Predictions of a model fitted to DFT

When Sr10Mn2PN11 (Pbcm) is calculated with ML-r2SCAN shifted to the HSE06 gap, the direct-transition absorption onset at α = 1 × 10⁴ cm⁻¹ is 1.62 eV.

We ran ML-r2SCAN+U shifted to the HSE06 gap on rhombohedral O₁₂Se₃TaV (R3c, #161) and found that its direct-transition absorption onset at α = 1 × 10⁴ cm⁻¹ is 3.44 eV.

When LiTlHg2S4 (I-42m) is calculated with ML-r2SCAN shifted to the HSE06 gap + SOC, the direct-transition absorption onset at α = 1 × 10⁴ cm⁻¹ is 1.12 eV.

When rhombohedral BiCl₆Cu₂Tl (R3̄, #148) is calculated with ML-r2SCAN+rVV10 shifted to the HSE06 gap, the direct-transition absorption onset at α = 1 × 10⁴ cm⁻¹ is 3.30 eV.